Estimates, from a fitted model

For each compound: ML-estimated band gap [eV]; ML-estimated linear thermal expansion coefficient [10⁻⁶/K]; ML-estimated highest zone-center phonon frequency [cm⁻¹]; ML-estimated θ_D [K]; ML-estimated formation enthalpy [eV/atom]
GeS$_{0.95}$Se$_{0.05}$ (space group #62): 1.6, 13.7, 320, 270, -0.36
Mg$_{0.01}$Cd$_{0.99}$O: 2.5, 14.0, 311, 342, -1.3
Ba$_2$AlO$_3$Br: 5.3, 15.1, 769, 283, -3.2
SnS$_{0.96}$Se$_{0.04}$: 1.1, 15.3, 276, 222, -0.52
Mn$_2$GeO$_2$ (space group #15): 2.0, 11.5, 551, 363, -1.5
EuMg$_{1.9}$Cd$_{0.1}$Bi$_2$: 0.25, 14.4, 221, 193, -0.68
Ca$_2$TaH$_4$C$_2$N$_7$: 3.3, 15.2, 3321, 391, -0.62
Tl$_2$Mg$_{0.08}$Pt$_{0.92}$F$_4$O$_4$Cl$_2$: 2.4, 23.0, 898, 178, -1.1